Learned estimates of DFT results.

| compound | space group | theory | surface energy σ [J/m2] |
|---|---|---|---|
| trigonal AlNbO4(10-12) surface | P3121, no. 152 | ML-r²SCAN | 0.9 |
| rhombohedral Ti4Ag3(10-10) surface | R-3, no. 148 | ML-r²SCAN | 1.6 |
| monoclinic BaTa2Ti3O12(101) surface | C2/m, no. 12 | ML-r²SCAN | 0.9 |
| orthorhombic La2Zn3Ge(010) surface | Fmmm, no. 69 | ML-r²SCAN | 1.2 |
| rhombohedral Be2Ga3BO8(0001) surface | R3, no. 146 | ML-r²SCAN | 1.3 |
| tetragonal Co8BaPt4(101) surface | I4/mmm, no. 139 | ML-r²SCAN | 1.4 |
| monoclinic Y3Mg11NbNiPt5(12-1) surface | P21/m, no. 11 | ML-r²SCAN | 1.1 |
| hexagonal Sc2Mg2InGa(11-22) surface | P-6m2, no. 187 | ML-r²SCAN | 1.1 |